Estimates for ideal, clean interfaces

* P63/mmc TaS2(0001) on I-4 Cu2ZnGeTe4(100): surrogate r2SCAN+rVV10 (remark: this method failed a lab check: work of separation) work of interfacial separation 0.2 J/m²
* P4/mbm Nb3B2(110) on Pa-3 RuTe2(110): surrogate r2SCAN+rVV10 (remark: this method failed a lab check: work of separation) work of interfacial separation 3.6 J/m²
* Pt(100) covered by TbZn(100): surrogate r2SCAN+rVV10 work of interfacial separation 5.2 J/m²
* Cs(110) covered by Au(110): surrogate r2SCAN+rVV10 work of interfacial separation 1.2 J/m²